Within ML-r2SCAN+rVV10 with HSE06 band edges, P63/mmc SrAgP(10-14) on I-42d AgAlS2(101) is found to have a conduction offset (film less substrate) of -0.19 eV.